Surrogate-model predictions

film of fcc Pb(110) on tetragonal Y2BiO2(103) by estimated r²SCAN+rVV10 => W_sep 0.73 J/m^2
film of PbFCl-type BaHCl(101) on cubic LiBr(100) by estimated r²SCAN+rVV10 => W_sep 0.32 J/m^2
film of δ-NbN(100) on fcc Al(111) by estimated r²SCAN+rVV10 => W_sep 1.68 J/m^2
film of bcc K(111) on fcc Pd(111) by estimated r²SCAN+rVV10 => W_sep 1.65 J/m^2
film of cubic LaRu2(111) on C15 YPt2(111) by estimated r²SCAN+rVV10 => W_sep 3.67 J/m^2
Pm-3m LaPd3(110) on P63/mmc InGaO3(11-20) by estimated r²SCAN+rVV10 (remark: this method failed a lab check: work of separation) => W_sep 2.6 J/m^2
Nb(110) on Zr-ended SrZrO3(101) (orthorhombic perovskite structure) by estimated r²SCAN+rVV10 (remark: this method failed a lab check: a work of adhesion's change between two substrates) => W_sep 1.79 J/m^2
R3m NiS(02-21) on P4/nmm HfSiS(001) by estimated r²SCAN+rVV10 => W_sep 0.73 J/m^2
Pd(111)/ruthenium diboride-structured RuB2(110) by estimated r²SCAN+rVV10 (remark: this method has passed no lab check, and failed one on pairs that react) => W_sep 4.22 J/m^2
film of orthorhombic Ni3B(001) on monoclinic Zn2V2O7(111) by estimated r²SCAN+rVV10 (remark: this method failed a lab check: work of separation) => W_sep 1.79 J/m^2
Fe(110)/B-terminated aluminium diboride-structured ScB2(0001) by estimated r²SCAN+rVV10 (remark: this method has passed no lab check, and failed one on pairs that react) => W_sep 5.5 J/m^2
film of post-perovskite CaPtO3(110) on orthorhombic Ag2SeO4(011) by estimated r²SCAN+rVV10 => W_sep 1.14 J/m^2
film of orthorhombic SrCO3(001) on 1:2 ordered perovskite Ba3MgNb2O9(0001) by estimated r²SCAN+rVV10 => W_sep 1.64 J/m^2
film of orthorhombic CsS(101) on rhombohedral RbLuO2(10-14) by estimated r²SCAN+rVV10 => W_sep 0.36 J/m^2
film of L12 ScRh3(110) on bcc Nb(110) by estimated r²SCAN+rVV10 => W_sep 5.11 J/m^2
Pm-3n Nb3Ge(100) on P213 PdGa(110) by estimated r²SCAN+rVV10 => W_sep 3.39 J/m^2
P6/mmm La10Si8O3(10-10) on Pnma BaCO3(100) by estimated r²SCAN+rVV10 (remark: this method failed a lab check: work of separation) => W_sep 0.86 J/m^2
film of tetragonal YSi2(001) on hexagonal Tc(10-10) by estimated r²SCAN+rVV10 => W_sep 4.23 J/m^2
film of orthorhombic TiGe2(001) on cubic KCl(100) by estimated r²SCAN+rVV10 (remark: this method failed a lab check: work of separation) => W_sep 0.44 J/m^2
film of C15 HfMo2(110) on tetragonal SmSF(001) by estimated r²SCAN+rVV10 (remark: this method failed a lab check: work of separation) => W_sep 2.34 J/m^2
film of hexagonal YCu5(11-21) on tetragonal CuAl2(110) by estimated r²SCAN+rVV10 => W_sep 2.88 J/m^2
Ir(001)/FeB-structured ZrSi(111) by estimated r²SCAN+rVV10 (remark: this method has passed no lab check, and failed one on pairs that react) => W_sep 5.02 J/m^2
film of cubic Yb(100) on spinel ZnCr2O4(100) by estimated r²SCAN+rVV10 (remark: this method failed a lab check: work of separation) => W_sep 3.1 J/m^2
Fm-3m ScB12(111) on P4/nmm CaHCl(001) by estimated r²SCAN+rVV10 (remark: this method failed a lab check: work of separation) => W_sep 0.32 J/m^2